Surrogate-model predictions

We ran surrogate HSE06 hybrid DFT on B on Si's site next to interstitial Be in 4H-SiC (space group P63mc) and found that its binding energy Eb (positive if bound) for (B_Si-Be_i)′ from B_Si′ + Be_i× is 1.05 eV.
We ran ML-predicted HSE06 hybrid DFT on migration of the zinc interstitial in corundum aluminium oxide (neutral charge state) and found that its migration barrier is 1.5 eV.
We ran estimated HSE06 hybrid DFT on the (Cr_i + I_O) complex in polar orthorhombic hafnium dioxide (space group Pca2_1) (remark: shallow levels aren't counted) and found that its (2−/3−) CTL below the CBM is 0.57 eV.